At the ML-r2SCAN shifted to the HSE06 gap level, Al2AtLaO10PbSr2 (space group P-1) shows a reciprocal dispersive power of 11.5.

According to ML-r2SCAN+rVV10, AgBa2Cr3Sb4 (space group P-4m2) has a density of states at the Fermi level of 0.288 per eV per atom.

At the ML-r2SCAN+U level, NO5TlV (space group P-1) shows a Poisson ratio of 0.298.

According to ML-r2SCAN, Ge5Ir2Mo10Rh3 (space group Ama2) has a Poisson ratio of 0.301.